Approximate values from a learned model

Q: What does ML-r2SCAN+rVV10 give for La0.67Zr0.33O1.665 glass (remark: a learned potential made the glass)?
A: The modulus of elasticity in tension is 93 GPa.

Q: What does ML-r2SCAN+rVV10 give for LaZrHfOxNy glass (La:Zr:Hf = 44:28:28, O:N = 89:11) (remark: a learned potential made the glass)?
A: The modulus of elasticity in tension is 106 GPa.

Task: estimate the ML-r2SCAN+rVV10 result for Si0.07Te0.53Se0.4 glass (remark: a learned potential made the glass).
Answer: modulus of elasticity in tension 16.3 GPa

Task: estimate the ML-r2SCAN+rVV10 result for amorphous Sb27As8Se65 (remark: a learned potential made the glass).
Answer: modulus of elasticity in tension 18.5 GPa

Q: What does ML-r2SCAN give for glassy Fe0.56Ni0.19Nb0.09Ge0.16 (remark: a learned potential made the glass; the modulus is about 15% above a fully relaxed glass's)?
A: The modulus of elasticity in tension is 131 GPa.

Task: estimate the ML-r2SCAN+rVV10 result for In0.4Ga0.23Zn0.19W0.18O1.675 glass (remark: a learned potential made the glass).
Answer: modulus of elasticity in tension 88 GPa

Task: estimate the ML-r2SCAN result for amorphous Fe83P9Sc4C4 (remark: a learned potential made the glass; the modulus is about 15% above a fully relaxed glass's).
Answer: modulus of elasticity in tension 139 GPa

Task: estimate the ML-r2SCAN+rVV10 result for Sr0.91Zn0.09O glass (remark: a learned potential made the glass).
Answer: modulus of elasticity in tension 52.2 GPa

Q: What does ML-r2SCAN+rVV10 give for Ta0.54Hf0.27Al0.19O2.175 glass (remark: a learned potential made the glass)?
A: The modulus of elasticity in tension is 110 GPa.

Task: estimate the ML-r2SCAN+rVV10 result for La0.49Zr0.39Sr0.12O1.635 glass (remark: a learned potential made the glass).
Answer: modulus of elasticity in tension 91 GPa

Task: estimate the ML-r2SCAN+rVV10 result for In0.6Ge0.23Zn0.17O1.53 glass (remark: a learned potential made the glass).
Answer: modulus of elasticity in tension 98 GPa

Task: estimate the ML-r2SCAN+rVV10 result for amorphous Sn68In18Si14 oxide (remark: a learned potential made the glass).
Answer: modulus of elasticity in tension 114 GPa

Q: What does ML-r2SCAN+rVV10 give for La0.82In0.13Al0.05O1.5 glass (remark: a learned potential made the glass)?
A: The modulus of elasticity in tension is 80 GPa.

Q: What does ML-r2SCAN+rVV10 give for Mg0.73N0.09H0.18 glass (2.383 g/cc) (remark: a learned potential made the glass)?
A: The modulus of elasticity in tension is 68 GPa.

Q: What does ML-r2SCAN+rVV10 give for amorphous Al59Zr25Pd16 oxide (remark: a learned potential made the glass)?
A: The modulus of elasticity in tension is 137 GPa.

Q: What does ML-r2SCAN+rVV10 give for C-Si-H glass (26 at.% Si and 15 at.% H, balance C, 2.512 g/cc) (remark: a learned potential made the glass)?
A: The modulus of elasticity in tension is 218 GPa.

Q: What does ML-r2SCAN+rVV10 give for Hf0.63Ba0.37O1.63 glass (remark: a learned potential made the glass)?
A: The modulus of elasticity in tension is 80 GPa.

Task: estimate the ML-r2SCAN+rVV10 result for As0.16Se0.51S0.33 glass (remark: a learned potential made the glass).
Answer: modulus of elasticity in tension 11.6 GPa

Task: estimate the ML-r2SCAN result for glassy Fe0.47Zr0.26B0.27 (remark: a learned potential made the glass; the modulus is about 15% above a fully relaxed glass's).
Answer: modulus of elasticity in tension 145 GPa

Task: estimate the ML-r2SCAN+rVV10 result for BSiAlOxNy glass (B:Si:Al = 47:45:8, O:N = 94:6) (remark: a learned potential made the glass).
Answer: modulus of elasticity in tension 48.7 GPa

Q: What does ML-r2SCAN+rVV10 give for CH glass (atomic ratio C:H = 50:50, 2.090 g/cc) (remark: a learned potential made the glass)?
A: The modulus of elasticity in tension is 211 GPa.

Q: What does ML-r2SCAN+rVV10 give for B0.62Ba0.38O1.31 glass (remark: a learned potential made the glass)?
A: The modulus of elasticity in tension is 42.9 GPa.

Q: What does ML-r2SCAN+rVV10 give for Si0.73P0.15La0.12O2.015 glass (remark: a learned potential made the glass)?
A: The modulus of elasticity in tension is 60 GPa.

Task: estimate the ML-r2SCAN+rVV10 result for ZrNbHfOxNy glass (Zr:Nb:Hf = 50:38:12, O:N = 27:73) (remark: a learned potential made the glass).
Answer: modulus of elasticity in tension 153 GPa

Q: What does ML-r2SCAN+rVV10 give for AlHfYOxNy glass (Al:Hf:Y = 41:35:24, O:N = 50:50) (remark: a learned potential made the glass)?
A: The modulus of elasticity in tension is 147 GPa.

Task: estimate the ML-r2SCAN+rVV10 result for Ge0.42As0.1Se0.25S0.23 glass (remark: a learned potential made the glass).
Answer: modulus of elasticity in tension 30.3 GPa

Task: estimate the ML-r2SCAN result for Co0.69Sc0.07N0.24 glass (remark: a learned potential made the glass; the modulus is about 15% above a fully relaxed glass's).
Answer: modulus of elasticity in tension 152 GPa

Q: What does ML-r2SCAN+rVV10 give for amorphous Ga35S27B25Al13 oxide (remark: a learned potential made the glass)?
A: The modulus of elasticity in tension is 55 GPa.

Q: What does ML-r2SCAN+rVV10 give for Ge0.36Sb0.17Se0.47 glass (remark: a learned potential made the glass)?
A: The modulus of elasticity in tension is 28.0 GPa.

Task: estimate the ML-r2SCAN+rVV10 result for Ge0.26Si0.16Se0.58 glass (remark: a learned potential made the glass).
Answer: modulus of elasticity in tension 19.0 GPa

Task: estimate the ML-r2SCAN+rVV10 result for La0.42In0.35Sr0.23O1.385 glass (remark: a learned potential made the glass).
Answer: modulus of elasticity in tension 73 GPa

Q: What does ML-r2SCAN+rVV10 give for As0.12Te0.38Se0.5 glass (remark: a learned potential made the glass)?
A: The modulus of elasticity in tension is 16.2 GPa.